crystal & space group & method & c_v at 298 K [kJ/(kg K)] \\
\hline
C₆H₆N₄O₈ & P1̄, No. 2 & ML-DFT-r2SCAN & 0.98 \\
CdSb₂O₄ & P1, No. 1 & ML-r2SCAN+U & 0.339 \\
SrPd3 & R-3m & ML-DFT-r2SCAN & 0.237 \\
SnMgCr(PSe₄)₂ & P3, No. 143 & ML-r2SCAN+U & 0.337 \\
Tl₂Te₃ & Cmc2₁, No. 36 & ML-r2SCAN+rVV10 & 0.156 \\
Mg₃NiO₄ & P4/mmm, No. 123 & ML-DFT-r2SCAN & 0.766 \\
Ni₃Sn₄ & Fd3̄m, No. 227 & ML-DFT-r2SCAN & 0.255 \\
KTa(PO₄)₂ & C2/c, No. 15 & ML-DFT-r2SCAN & 0.489 \\
Ag₂ScInS₄ & Pmn2₁, No. 31 & ML-r2SCAN+rVV10 & 0.366 \\
SrInAsO & P6₃mc, No. 186 & ML-DFT-r2SCAN & 0.311 \\
BaSrAc2O6 & I-43m & ML-r2SCAN+U & 0.291 \\
Ca₄Ge₃O₁₀ & Pbca, No. 61 & ML-DFT-r2SCAN & 0.601 \\
Ba2Gd(BO3)2Cl & P21/m & ML-DFT-r2SCAN & 0.372 \\
LaLi₃S₃ & R3̄, No. 148 & ML-DFT-r2SCAN & 0.622 \\
Cu₂MoSiTe₃Se & Cm, No. 8 & ML-r2SCAN+rVV10 & 0.261 \\
MgCl2 & P-3m1 & ML-r2SCAN+rVV10 & 0.718 \\